ML-r²SCAN gives MnPd12Sn3 [P4/mmm] a plasma frequency ω_p of 3.14 eV.
ML-r²SCAN predicts that In2Y5Ge [No. 8] has a plasma frequency ω_p of 1.61 eV.
ML-r²SCAN predicts that RhIr4Cr21Mn8 [No. 123] has a plasma frequency ω_p of 2.42 eV.
ML-r²SCAN predicts that Fe8MnTa3 [No. 156] has a plasma frequency ω_p of 2.49 eV.